Surrogate-model predictions

YOF (space group R-3m), Au migration by the interstitial mechanism, rhombohedral, charge +1
functional: ML-estimated HSE06
migration barrier: 1.19 eV

silicon carbide (SiC) (space group F-43m), iodine–vacancy pair moving on the silicon sublattice, 3C, 1- charge state
functional: estimated HSE06
migration barrier: 4.9 eV